{"formula": "AuZn2O4", "sg": "I41/a, #88", "xc": "ML-HSE", "estimated band gap [eV]": 0.25}
{"formula": "La4RuAu3", "sg": "Pm, #6", "xc": "ML-HSE", "estimated band gap [eV]": 0.00}
{"formula": "MgSi4C4O", "sg": "P3m1, #156", "xc": "ML-HSE", "estimated band gap [eV]": 2.74}
{"formula": "BiZn2VO6", "sg": "P-1, #2", "xc": "ML-GW (G₀W₀@r2SCAN)", "estimated band gap [eV]": 4.57}